Predictions of a model fitted to DFT for possibly hypothetical materials (not calculations)

BaAlGe3 (space group I4mm) was studied in ML-r2SCAN meta-GGA, where its Young's modulus equals 72 GPa.